Estimated by a model fitted to DFT

formula & functional & work of separation [J m-2] \\
\hline
Fm-3m LaMg3(100) on I4/mmm Pt2Si(100) & ML-predicted r²SCAN+rVV10 & 3 \\